Estimated by a model fitted to DFT

According to surrogate DFT-HSE06, a pair made of As on the N site and Hf on the Al site (As_{N}–Hf_{Al}) in w-AlN has a pairing energy (As_{N}⁰ + Hf_{Al}⁺ → (As_{N}-Hf_{Al})⁺, > 0 is attractive) of 0.06 eV.